Surrogate-model predictions

| compound | space group | system | theory | result |
|---|---|---|---|---|
| monoclinic ZrO2 | P21/c | Sc on Zr's site next to interstitial O | ML-hybrid DFT (HSE06) | association energy (Sc_{Zr} (q = -1) + Oᵢ (q = +1) → (Sc_{Zr}-Oᵢ) (q = 0), positive means attraction) 0.54 eV |
| HfO₄Zr | Pc, No. 7 | (C_{Zr} + Fᵢ) complex, ordered alloy | surrogate hybrid DFT (HSE06) | association energy (C_{Zr} (q = +1) + Fᵢ (q = 0) → (C_{Zr}-Fᵢ) (q = +1), positive means attraction) 1.12 eV |